These calculated values have been blurred a little, so none is exact

cubic yttria, complex formed by germanium incorporated on the yttrium sublattice and nitrogen incorporated on the oxygen sublattice by approximate HSE06 (remark: Ge_Y–N_O(+5) may not be converged) => ε(5+/4+) − Ev 0.58 eV